All results below come from a machine-learned surrogate that estimates what the named method would give; none is a calculation or measurement. Some random noise has been added.

We report the ML-predicted r2SCAN+rVV10 work of adhesion (energy per area to part the interface into relaxed surfaces, leaving the impurity where the energy is lower) for the Rh(001)/zircon-type ScPO4(100) stack with 11.4 atoms of H per square nanometre between the layers (remark: this method failed a lab check: a work of adhesion's change between two substrates) as 0.7 J/m2.
In the case of Bi on Ge(111) with interstitial W at the interface (remark: an idealized interface), the best-site segregation energy from ML-predicted r2SCAN is -1.3 eV.
For the H-on-Si substitution adjacent to substitutional As on the Si site in SiGe (F-43m), the defect binding energy (pair and separate parts all uncharged, positive means bound) expected from ML-predicted HSE06 is 1.2 eV.
If you need the work of separation (relaxed separated slabs minus the joined interface, per unit area, with the impurity on its preferred side) for Sr-ended orthorhombic perovskite-type SrSnO3(010) covered first with 1.1e15 atoms/cm² of Cr and then with Ru(0001) (remark: not checked against measurements), ML-predicted r2SCAN gives about 1.6 J/m2.
This section concerns the C-on-Si substitution located at the Si(111)/YGe boundary (remark: an idealized interface), whose segregation energy per atom (most stable interface position minus a position inside the semiconductor) in ML-predicted r2SCAN is -0.9 eV.
We report the ML-predicted HSE06 pair stabilization energy (energy saved by combining two neutral defects into a neutral complex) for a defect pair in silicon with one Ag atom in an interstitial position next to Pt on a host lattice site as 1.4 eV.
Using ML-predicted HSE06, we find that the defect binding energy (pair and separate parts all uncharged, positive means bound) for the Co_Ge substitutional defect and W at a site normally held by Ge in adjacent positions in the germanium lattice is 1.2 eV.
The ML-predicted r2SCAN+rVV10 work of separation (relaxed separated slabs minus the joined interface, per unit area, with the impurity on its preferred side) for Re(0001) bonded to Ta-ended Ta2B(001) (CuAl2 structure) with B at 2.0 atoms per nm² in between (remark: this method has passed no lab check, and failed one on pairs that react) is about 5.46 J/m2.
